PbO2 in P21/c, O vacancy, in the growth that favours it most
functional: ML-r²SCAN with HSE06 band edges
remark: further charges may be stable
E_form (EF at midgap): -0.43 eV

triclinic Ir3GaLa4O12 in P-1, V_La center, in the growth that favours it most
functional: ML-r²SCAN with HSE06 band edges
remark: further charges may be stable
E_form (EF at midgap): -0.03 eV

cotunnite-type calcium fluoride, Hf_i center
functional: an ML model of the study of a defect (r²SCAN, against HSE06's band edges)
remark: further charges may be stable
ΔHf of the defect at EF = E_VBM + Eg/2 in its most favorable growth limit: 0.77 eV

trigonal cadmium telluride in P3221, Ag_Cd center, in the growth that favours it most
functional: ML-r²SCAN+rVV10 with HSE06 band edges
remark: further charges may be stable
E_form (EF at midgap): 0.18 eV

orthorhombic calcium bismuth niobate in Cmc21, V_Ca center, in the growth that favours it most
functional: ML-r²SCAN with HSE06 band edges
remark: further charges may be stable
E_form (EF at midgap): 1.24 eV

orthorhombic TaRbS3 in Pnma, Cl_S center, in the growth that favours it most
functional: ML-r²SCAN with HSE06 band edges
remark: further charges may be stable
E_form (EF at midgap): -0.20 eV

InTe in R3m, Sb on Te's site, in the growth that favours it most
functional: ML-r²SCAN+rVV10 with HSE06 band edges
remark: further charges may be stable
E_form (EF at midgap): 0.33 eV

orthorhombic ordered Cs0.5Rb0.5Sb2S4 in Pbam, Mg_Sb center, in the growth that favours it most
functional: ML-r²SCAN with HSE06 band edges
remark: further charges may be stable
E_form (EF at midgap): 0.64 eV

monoclinic TiSe2O6 in P21/c, N_O center, in the growth that favours it most
functional: ML-r²SCAN with HSE06 band edges
remark: further charges may be stable
E_form (EF at midgap): 3.86 eV

tetragonal Cu3SbS4 in I-42m, S_Sb center, in the growth that favours it most
functional: ML-r²SCAN with HSE06 band edges
remark: further charges may be stable
E_form (EF at midgap): 1.47 eV

Cd4Te3Se in R3m, Cl on Te's site, in the growth that favours it most
functional: ML-r²SCAN+rVV10 with HSE06 band edges
remark: further charges may be stable
E_form (EF at midgap): 0.21 eV

tetragonal CaB2C2 in I4/mcm, P_C center, in the growth that favours it most
functional: ML-r²SCAN with HSE06 band edges
remark: further charges may be stable
E_form (EF at midgap): 2.00 eV

ErVO4 in I41/a, interstitial H
functional: an ML model of the study of a defect (r²SCAN, against HSE06's band edges)
remark: further charges may be stable
ΔHf of the defect at EF = E_VBM + Eg/2 in its most favorable growth limit: 0.37 eV

tetragonal LuSbO4 in I41/a, Cl_O center, in the growth that favours it most
functional: ML-r²SCAN with HSE06 band edges
remark: further charges may be stable
E_form (EF at midgap): 1.92 eV

ZnSiSb2 in I-42d, Pr on Zn's site, in the growth that favours it most
functional: ML-r²SCAN with HSE06 band edges
remark: further charges may be stable
E_form (EF at midgap): 2.90 eV

cubic ordered In1.5Ga0.5O3 in Ia-3, Mg_Ga center, in the growth that favours it most
functional: ML-r²SCAN with HSE06 band edges
remark: further charges may be stable
E_form (EF at midgap): 1.30 eV

hexagonal aluminum nitride in P63mc, Fe_Al center
functional: an ML model of the study of a defect (r²SCAN, against HSE06's band edges)
remark: further charges may be stable
ΔHf of the defect at EF = E_VBM + Eg/2 in its most favorable growth limit: 1.46 eV

monoclinic Ca3P14 in P21/c, H_i center, in the growth that favours it most
functional: ML-r²SCAN with HSE06 band edges
remark: further charges may be stable
E_form (EF at midgap): 1.29 eV

rhombohedral Sr6ScAlB6O18 in R-3, Pd_Al center, in the growth that favours it most
functional: ML-r²SCAN with HSE06 band edges
remark: further charges may be stable
E_form (EF at midgap): 0.42 eV

monoclinic Cu2Ba2S3 in C2/m, N_i center
functional: an ML model of the study of a defect (r²SCAN+rVV10, against HSE06's band edges)
remark: further charges may be stable
ΔHf of the defect at EF = E_VBM + Eg/2 in its most favorable growth limit: 3.20 eV

orthorhombic AlZnSbTe in Pmn21, Li_Zn center, in the growth that favours it most
functional: ML-r²SCAN+rVV10 with HSE06 band edges
remark: further charges may be stable
E_form (EF at midgap): 0.03 eV

hexagonal calcium zinc oxysulfide in P63mc, Zn_Ca center, in the growth that favours it most
functional: ML-r²SCAN with HSE06 band edges
remark: further charges may be stable
E_form (EF at midgap): 1.03 eV

tetragonal Ga3AgAs2Se2 in P-4m2, Cl_Se center, in the growth that favours it most
functional: ML-r²SCAN with HSE06 band edges
remark: further charges may be stable
E_form (EF at midgap): 0.82 eV

trigonal ordered Mg0.5Zn0.5Se0.5S0.5 in P3m1, Ag_Mg center, in the growth that favours it most
functional: ML-r²SCAN with HSE06 band edges
remark: further charges may be stable
E_form (EF at midgap): 0.34 eV

orthorhombic MgTe2O5 in Pbcn, N_O center, in the growth that favours it most
functional: ML-r²SCAN with HSE06 band edges
remark: further charges may be stable
E_form (EF at midgap): 2.52 eV

triclinic MgSr2Li4Si2N6 in P-1, V_Mg center, in the growth that favours it most
functional: ML-r²SCAN with HSE06 band edges
remark: further charges may be stable
E_form (EF at midgap): 1.97 eV

monoclinic CdCu2GeS2Se2 in C2, V_Cu center, in the growth that favours it most
functional: ML-r²SCAN+rVV10 with HSE06 band edges
remark: further charges may be stable
E_form (EF at midgap): 0.29 eV

tetragonal TlFr4F5 in I4, Pb_Tl center, in the growth that favours it most
functional: ML-r²SCAN with HSE06 band edges
remark: further charges may be stable
E_form (EF at midgap): 0.12 eV

orthorhombic bismuth tantalate in Pnna, O_Ta center, in the growth that favours it most
functional: ML-r²SCAN with HSE06 band edges
remark: further charges may be stable
E_form (EF at midgap): 5.47 eV

γ-magnesium orthogermanate, V_O center, in the growth that favours it most
functional: ML-r²SCAN with HSE06 band edges
remark: further charges may be stable
E_form (EF at midgap): 1.84 eV

cubic SnCa6O8 in Fm-3m, Mg_Sn center, in the growth that favours it most
functional: ML-r²SCAN with HSE06 band edges
remark: further charges may be stable
E_form (EF at midgap): 1.36 eV